film of CaZn2As2 (0001) on t-ZrO2 (100) by ML-r2SCAN+rVV10 (remark: this method failed a lab check) → work of separation W_sep 1.02 J/m²
InMg2AgTe4 [I-42m, tetragonal], gallium substitutional on magnesium, optimal growth conditions for forming the defect by ML-r2SCAN+rVV10 with HSE06 band edges (remark: further charges may be stable) → ΔHf (EF = E_VBM + Eg/2) 0.38 eV
BiAgBaSe3 [P21/m, monoclinic] by ML-HSE06 → E_f -1.02 eV atom⁻¹
ordered Sr0.5Ca0.5MoO4 [R-3m, rhombohedral] by ML-r2SCAN → electron band mass 2.37 m₀